ML estimates for known or invented materials (not first-principles results).

P4/mmm TiAlN2(001) [rock salt (100)] on P21/m PbTi3O7(001); ML-r²SCAN+rVV10 with HSE06 band edges (remark: this method failed a lab check); hole barrier height 2.63 eV
MnAs(10-11) on top of tetragonal PbTiO3(210); ML-r²SCAN+rVV10 with HSE06 band edges (remark: this method failed a lab check); hole barrier height 2.27 eV
Y2C(0001) on top of RuSi(110); ML-r²SCAN+rVV10 with HSE06 band edges (remark: this method failed a lab check); hole barrier height 0.22 eV
TiN(100) on top of PbCl2(001), fit 3; ML-r²SCAN+rVV10 with HSE06 band edges (remark: this method failed a lab check); hole barrier height 3.91 eV